Estimates for ideal, clean interfaces

compound	functional	remark	work of separation [J/m²]
O-terminated PtCoO$_2$(0001)–Al$_3$Sc(111) interface	estimated r2SCAN+rVV10	this method has passed no lab check, and failed one on pairs that react	4.34
Pmmn TaNi3(001) on Fd-3m LuIr2(100)	estimated r2SCAN+rVV10	-	4.09